Source of all values: a machine-learned model estimating the named method's output, not calculations or measurements. Some random noise has been added.

In this work, the relaxed separation work (lower of the values for leaving the impurity on the film or on the substrate) for La(111) deposited over an amount of F equivalent to 1.25 ML on TiN(001) (rock salt structure) (remark: this method has passed no lab check, and failed one on pairs that react) at the ML-predicted r2SCAN+rVV10 level is 0.8 J/m2.
Turning to Ir(111) deposited over B at 0.56 monolayer coverage on B-ended TiB2(0001) (aluminium diboride structure) (remark: this method has passed no lab check, and failed one on pairs that react), the ML-predicted r2SCAN+rVV10 separation energy per unit area (after relaxation, impurity kept on the side that minimizes the energy) amounts to 4.0 J/m2.
In the ML-predicted r2SCAN description of the Nb(110)/ZrO2(101) (tetragonal zirconia structure) stack with Mn at a dose of 1.0e15 cm^-2 between the layers (remark: not checked against measurements), the relaxed separation work is 2.10 J/m².
Note on the Sn(100)/Ta-ended Ta2N(0001) (ε-Fe2N structure) interface with 8.3e14 H atoms per square centimetre (remark: not checked against measurements): relaxed work of adhesion with ML-predicted r2SCAN is about 1.83 J/m².
The impurity-modified work of separation obtained with ML-predicted r2SCAN+rVV10 for an overlayer of CoAl(110) on V-ended aluminium diboride-type VB2(0001) with Mn at 7.1 atoms per nm² at the buried interface (remark: this method has passed no lab check, and failed one on pairs that react) is 3.5 J/m².
This section concerns a film of Cu(111) on HfGeO4(001) (scheelite structure) with 1/3 ML of B at the interface (remark: not checked against measurements), whose relaxed separation energy per unit area in ML-predicted r2SCAN is 0.9 J/m2.
